compound	space group	system	theory	remark	result
amorphous BeHfO3 on Ge	-	-	ML-r²SCAN with hybrid band edges	a learned potential made the glass; this method failed a lab check	band offset CBM(insulator) − CBM(semiconductor) 3.13 eV
a-Hf0.42Al0.4Nb0.18O1.89	-	-	ML-r²SCAN+rVV10	a learned potential made the glass	density ρ 6.43 g/cm³
GaSb/GaP0.3125Sb0.6875 on In0.1875Al0.8125Sb(001)	-	-	ML-HSE06 + SOC	this method failed a lab check	band offset CBM(second layer) − CBM(first layer) -0.20 eV
CoPd9Pt2	P4/mmm, tetragonal	(111)-oriented surface	ML-DFT-r2SCAN	-	r2SCAN E_ad(CO) -2.12 eV
a-Ga34Ge25Te41	-	-	an ML model of a learned potential	-	density ρ 5.08 g/cm³
Cu (111)/ThO2 (110) (fluorite structure) stack	-	-	ML-r²SCAN+rVV10 with HSE06 band edges	-	barrier height Φ_Bn 3.35 eV
GaHfF7	Cmmm, orthorhombic	-	ML-DFT-HSE06	-	electronic dielectric constant 2.18
film of crystalline PdW on HfSiO4, with 2 interfacial O atoms per nm²	-	-	ML-DFT-r2SCAN	a learned potential made the glass; this method failed a lab check	metal gate effective work function 4.76 eV
NiMn	Cmcm, orthorhombic	Mn vacancy diffusion, path: the easiest	ML-r²SCAN on a learned potential's paths	-	migration barrier 0.98 eV
amorphous Si53Ca29Ni18 oxynitride with 44% N	-	-	ML-DFT-r2SCAN	a learned potential made the glass	DC dielectric constant 10.3
AlGaN2 (10-10) with a Ni2Si overlayer	-	-	ML-DFT-r2SCAN	-	interfacial energy per unit area (γ_int) 2.00 J m-2
film of SbZn on ZrO2	-	-	ML-DFT-r2SCAN	a learned potential made the glass	rigid work of separation 0.65 J m-2
Cu5S4	P3m1	-	ML-DFT-r2SCAN	-	ω_p 3.05 eV
CsAu2Cd2	I4/mmm, tetragonal	-	ML-DFT-HSE06	-	predicted energy gap 0.00 eV
Sr3PbSe4	Pm-3m, cubic	-	ML-DFT-HSE06	-	predicted energy gap 1.69 eV
NaAl6O2N5	P-4m2	(001) surface	ML-r²SCAN+rVV10	-	VBM depth below vacuum 1.83 eV